Surrogate-model predictions

With ML-predicted HSE06, we obtain for the B_Si-Mg_Si complex in 4H-SiC a binding energy of the pair in charge state 0 of 0.87 eV.